# Output of a DFT surrogate for possibly hypothetical materials

We ran an ML model of a dielectric-dependent hybrid with spin–orbit coupling on β-Al1.25In0.5Ga0.25O3/β-Al0.5In0.5GaO3 on β-Al0.75In0.5Ga0.75O3(001) (remark: this method failed a lab check) and found that its electron barrier from β-Al1.25In0.5Ga0.25O3 into β-Al0.5In0.5GaO3 is -0.43 eV.
When SrHf0.5Ti0.5O3/AgNb0.75Sb0.25O3 on SrTiO3(001) is calculated with an ML model of a dielectric-dependent hybrid with spin–orbit coupling (remark: this method failed a lab check), the electron barrier from SrHf0.5Ti0.5O3 into AgNb0.75Sb0.25O3 is -1.49 eV.
When a PbHf0.75Sn0.25O3/KNbO3 heterostructure, coherently strained to (001)-oriented PrScO3 is calculated with an ML model of a dielectric-dependent hybrid with spin–orbit coupling (remark: this method failed a lab check), the electron barrier from PbHf0.75Sn0.25O3 into KNbO3 is -1.12 eV.
We ran an ML model of a dielectric-dependent hybrid with spin–orbit coupling on a NaTaO3/PbSnO3 heterostructure, coherently strained to (001)-oriented BiGa0.75In0.25O3 (remark: this method failed a lab check) and found that its electron barrier from NaTaO3 into PbSnO3 is -0.34 eV.
We ran an ML model of a dielectric-dependent hybrid with spin–orbit coupling on a Ca0.5Pb0.5Zr0.25Hf0.75O3/La0.5Bi0.5InO3 heterostructure, coherently strained to (001)-oriented NdScO3 (remark: this method failed a lab check) and found that its electron barrier from Ca0.5Pb0.5Zr0.25Hf0.75O3 into La0.5Bi0.5InO3 is -0.66 eV.
We ran an ML model of a dielectric-dependent hybrid with spin–orbit coupling on a β-(Al0.375Ga0.625)2O3/β-Al0.75In0.25GaO3 heterostructure, coherently strained to (010)-oriented β-Al0.25In0.25Ga1.5O3 (remark: this method failed a lab check) and found that its electron barrier from β-Al0.75Ga1.25O3 into β-Al0.75In0.25GaO3 is -0.22 eV.
We ran an ML model of a dielectric-dependent hybrid with spin–orbit coupling on a KTa0.5Sb0.5O3/LaScO3 heterostructure, coherently strained to (001)-oriented NdScO3 (remark: this method failed a lab check) and found that its electron barrier from KTa0.5Sb0.5O3 into LaScO3 is 1.80 eV.
When a Sr0.5Ca0.5Zr0.5Ti0.5O3/SrHfO3 heterostructure, coherently strained to (001)-oriented SrTiO3 is calculated with an ML model of a dielectric-dependent hybrid with spin–orbit coupling (remark: this method failed a lab check), the electron barrier from Sr0.5Ca0.5Zr0.5Ti0.5O3 into SrHfO3 is 1.44 eV.
We ran an ML model of a dielectric-dependent hybrid with spin–orbit coupling on a β-Al1.25In0.25Ga0.5O3/β-(Al0.125Ga0.875)2O3 heterostructure, coherently strained to (010)-oriented β-ScGaO3 (remark: this method failed a lab check) and found that its electron barrier from β-Al1.25In0.25Ga0.5O3 into β-Al0.25Ga1.75O3 is -0.49 eV.
We ran an ML model of a dielectric-dependent hybrid with spin–orbit coupling on a PbZr0.75Ti0.25O3/Sr0.5Pb0.5Zr0.75Ti0.25O3 heterostructure, coherently strained to (001)-oriented KTa0.5Nb0.5O3 (remark: this method failed a lab check) and found that its electron barrier from PbZr0.75Ti0.25O3 into Sr0.5Pb0.5Zr0.75Ti0.25O3 is 0.32 eV.
When PbTiO3/KNbO3 on LaInO3(001) is calculated with an ML model of a dielectric-dependent hybrid with spin–orbit coupling (remark: this method failed a lab check), the electron barrier from PbTiO3 into KNbO3 is -0.38 eV.
We ran an ML model of a dielectric-dependent hybrid with spin–orbit coupling on a NaTa0.25Nb0.75O3/SrTiO3 heterostructure, coherently strained to (001)-oriented BaTiO3 (remark: this method failed a lab check) and found that its electron barrier from NaTa0.25Nb0.75O3 into SrTiO3 is 0.30 eV.
When a β-Al1.25In0.5Ga0.25O3/β-AlIn0.5Ga0.5O3 heterostructure, coherently strained to (−201)-oriented β-AlIn0.25Ga0.75O3 is calculated with an ML model of a dielectric-dependent hybrid with spin–orbit coupling (remark: this method failed a lab check), the electron barrier from β-Al1.25In0.5Ga0.25O3 into β-AlIn0.5Ga0.5O3 is -0.34 eV.
We ran an ML model of a dielectric-dependent hybrid with spin–orbit coupling on a β-AlIn0.25Ga0.75O3/β-Al0.75In0.5Ga0.75O3 heterostructure, coherently strained to (010)-oriented β-In0.25Ga1.75O3 (remark: this method failed a lab check) and found that its electron barrier from β-AlIn0.25Ga0.75O3 into β-Al0.75In0.5Ga0.75O3 is -0.58 eV.
When SrHf0.5Ge0.5O3/CaSnO3 on SrTiO3(001) is calculated with an ML model of a dielectric-dependent hybrid with spin–orbit coupling (remark: this method failed a lab check), the electron barrier from SrHf0.5Ge0.5O3 into CaSnO3 is -2.26 eV.
When SrSnO3/LaScO3 on PbTiO3(001) is calculated with an ML model of a dielectric-dependent hybrid with spin–orbit coupling (remark: this method failed a lab check), the electron barrier from SrSnO3 into LaScO3 is 2.43 eV.
When a β-Al0.75In0.5Ga0.75O3/β-(Al0.375Ga0.625)2O3 heterostructure, coherently strained to (010)-oriented β-Al0.5Ga1.5O3 is calculated with an ML model of a dielectric-dependent hybrid with spin–orbit coupling (remark: this method failed a lab check), the electron barrier from β-Al0.75In0.5Ga0.75O3 into β-Al0.75Ga1.25O3 is 0.91 eV.
When β-Al1.5In0.5O3/β-Al0.75Ga1.25O3 on β-Al0.25In0.25Ga1.5O3(001) is calculated with an ML model of a dielectric-dependent hybrid with spin–orbit coupling (remark: this method failed a lab check), the electron barrier from β-Al1.5In0.5O3 into β-Al0.75Ga1.25O3 is -0.23 eV.
When β-Ga2O3/β-Al1.25Ga0.75O3 on β-Al0.75In0.5Ga0.75O3(001) is calculated with an ML model of a dielectric-dependent hybrid with spin–orbit coupling (remark: this method failed a lab check), the electron barrier from β-Ga2O3 into β-Al1.25Ga0.75O3 is 1.05 eV.
We ran an ML model of a dielectric-dependent hybrid with spin–orbit coupling on a β-Al0.5In0.25Ga1.25O3/β-AlIn0.25Ga0.75O3 heterostructure, coherently strained to (−201)-oriented β-Al0.5Ga1.5O3 (remark: this method failed a lab check) and found that its electron barrier from β-Al0.5In0.25Ga1.25O3 into β-AlIn0.25Ga0.75O3 is 0.37 eV.
When a Sr0.5Pb0.5HfO3/SrZrO3 heterostructure, coherently strained to (001)-oriented BaZrO3 is calculated with an ML model of a dielectric-dependent hybrid with spin–orbit coupling (remark: this method failed a lab check), the electron barrier from Sr0.5Pb0.5HfO3 into SrZrO3 is 0.42 eV.
When a BiScO3/YSc0.5In0.5O3 heterostructure, coherently strained to (001)-oriented K0.5Ag0.5TaO3 is calculated with an ML model of a dielectric-dependent hybrid with spin–orbit coupling (remark: this method failed a lab check), the electron barrier from BiScO3 into YSc0.5In0.5O3 is 1.98 eV.
We ran an ML model of a dielectric-dependent hybrid with spin–orbit coupling on β-Al1.25Ga0.75O3/β-Al0.75Ga1.25O3 on β-Al0.5Ga1.5O3(−201) (remark: this method failed a lab check) and found that its electron barrier from β-Al1.25Ga0.75O3 into β-Al0.75Ga1.25O3 is -0.47 eV.
We ran an ML model of a dielectric-dependent hybrid with spin–orbit coupling on a BaTiO3/PbHfO3 heterostructure, coherently strained to (001)-oriented KTaO3 (remark: this method failed a lab check) and found that its electron barrier from BaTiO3 into PbHfO3 is 0.35 eV.